Estimates, from a fitted model

Columns: ML-estimated bandgap [eV]; ML-estimated melting point [K]; ML-estimated Young modulus [GPa]; ML-estimated thermal conductivity k [W m⁻¹ K⁻¹]
K6Ta2.8Nb1.2S22 1.93 951 27 0.98
hexagonal CaOTeZn (P63mc) 2.83 1448 67 2.36
Bi5Fe2RbS5Te6 0.24 947 41 0.62
Pr0.9Yb0.1FeO3 2.05 1991 210 4.44
ZnGe0.9Sn0.1N2 2.88 1723 240 18.7
HRhS2 1.49 1088 100 7.4
Na5Se4 1.68 843 28 1.08
CaHfN1.98O0.02 2.00 2789 320 8.4